Estimated by a model fitted to DFT

Formula & Theory & Work of separation [J/m²] \\
\hline
MoSi2-type TaNi$_{2}$(110) covered by TaN(10$\bar{1}$1) (P$\bar{6}$m2) & ML-estimated r2SCAN+rVV10 & 4.8 \\